According to ML-DD-RSH-CAM, oxygen incorporated on the phosphorus sublattice (O(P)) in BaGe2P2 [No. 105] (remark: further charges may be stable) has a donor level (+/0) above Ev of 0.85 eV.

According to ML-r2SCAN+rVV10 with HSE06 band edges, monolayer α-In2Se3 (octahedral In down) on Pb(110) (remark: this method failed a lab check) has an electron Schottky barrier of -0.51 eV.